Estimates, from a fitted model

# ML-estimated high-frequency dielectric constant; ML-estimated Debye temperature θ_D [K]; ML-estimated bulk modulus [gigapascals]; ML-estimated E_g [eV]; ML-estimated heat of formation [eV/atom]
Dy8S3Br2O8: 4.49 320 98 4.3 -3.45
Ca$_{3}$Cl$_{7}$Li: 2.74 270 28.0 7.5 -2.62
O$_{10}$Ru$_{3}$W: 13.4 480 187 0.43 -1.31
Ba2CuBr2O2: 4.42 220 45.2 2.0 -2.28
In0.31Bi0.69Te: 31.0 150 36.7 0.21 -0.26
Fe0.94Ni0.06Se: 10.8 210 36.0 0.8 -0.36
Pd0.02Pt0.98S: 11.5 230 132 1.0 -0.42
SnGe2Se2S8: 5.8 200 15.3 2.3 -0.32